However they are worded, all statements below give machine-learned estimates of the named method's results, not calculations or measurements. Some random noise has been added.

Note that the ML-estimated r2SCAN+rVV10 relaxed film-substrate work of separation for the NiAl(110)-on-Al-ended 211 MAX-type Ti2AlC(0001) interface carrying 11.3 H atoms per square nanometre (remark: this method has passed no lab check, and failed one on pairs that react) is 1.71 J/m².
Estimated relaxed work of separation (impurity left on the energetically preferred surface) for Pt-ended PtCoO2(0001) (delafossite structure) covered first with 1.3e15 atoms/cm² of F and then with Rh(111) (remark: not checked against measurements) (ML-estimated r2SCAN): about 2.2 J/m².
For the Sb(0001)/Mo-ended cubic perovskite-type SrMoO3(001) interface after the addition of a sheet density of 1.1e15 Cl atoms per cm² (remark: this method has passed no lab check, and failed one on pairs that react), the separation energy per unit area (after relaxation, impurity kept on the side that minimizes the energy) at the ML-estimated r2SCAN+rVV10 level of theory is 1.26 J/m².
When the Ta(110)/scheelite-type LiYF4(101) interface after the addition of N impurities at 1.2e15 cm⁻² (remark: this method failed a lab check: a work of adhesion's change between two substrates) is treated with ML-estimated r2SCAN+rVV10, the relaxed interfacial work of separation is 0.64 J/m².
The predicted relaxed work of separation (cost per unit area of detaching the film, with the impurity on the more favourable face) for the CuZn(110)/Sr2TiO4(001) (K2NiF4 structure) junction incorporating 1.3e15 Cl atoms per square centimetre (remark: this method failed a lab check: a work of adhesion's change between two substrates), using ML-estimated r2SCAN+rVV10, is about 0.6 J/m².
